Source of all values: a machine-learned model estimating the named method's output, not calculations or measurements. Some random noise has been added.

In the case of the Cu(001)/VN(110) (rock salt structure) stack with an amount of B equivalent to 1/3 ML between the layers (remark: not checked against measurements), the work of separation from ML-predicted r²SCAN is 2.0 J/m².
The ML-predicted r2SCAN+rVV10 result for the relaxed work of separation of the Ag(111)/SiO2(111) (α-cristobalite structure) junction incorporating H impurities at 4.8e14 cm⁻² (remark: this method failed a lab check: a work of adhesion's change between two substrates) is 0.47 J/m².
If ML-predicted r2SCAN+rVV10 is used for a layer of In(101) on a substrate of TaN(110) (rock salt structure) with 7.3 atoms of C per square nanometre sandwiched between them (remark: this method has passed no lab check, and failed one on pairs that react), the resulting relaxed work of separation is 1.86 J/m².
What does ML-predicted r²SCAN give for the relaxed separation energy per unit area of Ag(001) on ZrO2(101) (tetragonal zirconia structure) with S at an areal density of 8.1 nm^-2 trapped beneath the film (remark: not checked against measurements)? 0.30 J/m².
The ML-predicted r²SCAN relaxed separation work (lower of the values for leaving the impurity on the film or on the substrate) for Sc(0001) deposited over C at a coverage of 1/2 ML on In2O3(110) (bixbyite structure) (remark: not checked against measurements) is 5.34 J/m².
Note on the Cd(0001)-on-YF3(010) (β-YF3 structure) interface carrying a sheet density of 3.6e14 B atoms per cm² (remark: this method failed a lab check: a work of adhesion's change between two substrates): relaxed work of separation with ML-predicted r2SCAN+rVV10 is 0.35 J/m².
The ML-predicted r2SCAN+rVV10 data give the interfacial work of separation (both surfaces relaxed, impurity retained by the one that binds it more strongly) for a film of Pb(001) on Mo2C(111) (ζ-Fe2N structure) with a sheet density of 6.8e14 Cl atoms per cm² at the interface (remark: this method has passed no lab check, and failed one on pairs that react) as 0.47 J/m².
Result for Au(001) deposited over 3/4 ML of Cl on TiSi(110) (FeB structure) (remark: this method has passed no lab check, and failed one on pairs that react), ML-predicted r2SCAN+rVV10 level, relaxed work of adhesion: 0.59 J/m².
We consider the W(110)/HfC(001) (rock salt structure) interface with 3.5 O atoms per square nanometre (remark: not checked against measurements), for which the ML-predicted r²SCAN relaxed separation energy per unit area is about 1.74 J/m².
Turning to Ir(111) bonded to Nb2O5(110) (B-type pentoxide structure) with 6.8e14 F atoms per square centimetre in between (remark: this method failed a lab check: a work of adhesion's change between two substrates), the ML-predicted r2SCAN+rVV10 relaxed work of separation (cost per unit area of detaching the film, with the impurity on the more favourable face) amounts to 1.4 J/m².
For the interface between Pt3Sn(111) and Pd-terminated PdCoO2(0001) (delafossite structure) containing 5.6e14 atoms/cm² of C (remark: not checked against measurements), ML-predicted r²SCAN gives the impurity-modified work of separation as 2.9 J/m².
The ML-predicted r²SCAN result for the film-substrate work of separation (including relaxation, with the impurity remaining on the surface where it is more stable) of ZrO2(001) (tetragonal zirconia structure) coated with In(101), with S impurities at 8.7e14 cm⁻² at the boundary (remark: not checked against measurements) is about 0.53 J/m².
If ML-predicted r2SCAN+rVV10 is used for the Ru(0001)/HfO2(-111) (baddeleyite structure) stack with Ti at a coverage of 1/4 ML between the layers (remark: this method failed a lab check: a work of adhesion's change between two substrates), the resulting interfacial work of separation (both surfaces relaxed, impurity retained by the one that binds it more strongly) is 1.9 J/m².
